formula, theory, remark, modulus of elasticity [GPa]
amorphous Al67La33 oxynitride with 32% N, ML-r2SCAN+rVV10, a learned potential made the glass, 118